Formula; Symmetry; Case; Functional; Median group speed of heat-conducting phonon modes [km/s]
PtBiSbO6; P312, trigonal; T/K = 300; ML-r²SCAN; 2.26